1. Sr₁₀Mg₂S₁₃ (space group R3̄c, No. 167): ML-r2SCAN+rVV10 first moment of the normalized phonon density of states 172 cm⁻¹
2. CaMgS2 (space group P4/mmm): ML-r2SCAN + SOC conduction band spin-splitting energy 0 meV